Surrogate-model predictions

## HfZrO4 (Pc), Fe on Hf's site next to W on Hf's site, an ordered alloy
surrogate DFT-HSE06 results
association energy (Fermi level at the host's own trapped hole's level, > 0 is attractive): -0.19 eV

## sinoite (disilicon dinitride oxide), Zn–S defect pair (ZnSi–SO)
ML-estimated DFT-HSE06 results
association energy (neutral defects, > 0 is attractive): 2.67 eV

## zinc-blende SiGe (F$\bar{4}$3m), Zn–B defect pair (ZnSi–BGe), ordered alloy
surrogate DFT-HSE06 results
association energy (($\mathrm{B_{Ge}}$–$\mathrm{Zn_{Si}}$)′′′ from $\mathrm{B_{Ge}}$′ + $\mathrm{Zn_{Si}}$′′, > 0 is attractive): -0.74 eV

## monoclinic zirconium oxide, La–Be defect pair (LaZr–BeZr)
estimated DFT-HSE06 results
association energy (($\mathrm{Be_{Zr}}$–$\mathrm{La_{Zr}}$)′ from $\mathrm{Be_{Zr}}^{×}$ + $\mathrm{La_{Zr}}$′, > 0 is attractive): 1.51 eV

## wurtzite gallium mononitride (P6$_{3}$mc), P–Nb defect pair (PN–NbGa)
ML-DFT-HSE06 results
association energy (($\mathrm{Nb_{Ga}}$–$\mathrm{P_{N}}$)$^{•}$ from $\mathrm{Nb_{Ga}}^{•}$ + $\mathrm{P_{N}}^{×}$, > 0 is attractive): 0.24 eV

## m-hafnium dioxide, F–Cu defect pair ($\mathrm{F_{i}}$–$\mathrm{Cu_{i}}$)
surrogate DFT-HSE06 results
association energy (Fermi level at the host's own trapped hole's level, > 0 is attractive): -0.32 eV

## monoclinic gallia, Y–Ta defect pair (YGa–TaGa)
ML-predicted DFT-HSE06 results
association energy (($\mathrm{Ta_{Ga}}$–$\mathrm{Y_{Ga}}$)$^{×}$ from $\mathrm{Ta_{Ga}}^{×}$ + $\mathrm{Y_{Ga}}^{×}$, > 0 is attractive): 0.15 eV

## sphalerite zinc telluride, Mn–Cl defect pair (MnZn–ClTe)
ML-DFT-HSE06 results
association energy (($\mathrm{Cl_{Te}}$–$\mathrm{Mn_{Zn}}$)$^{×}$ from $\mathrm{Cl_{Te}}^{•}$ + $\mathrm{Mn_{Zn}}$′, > 0 is attractive): 0.94 eV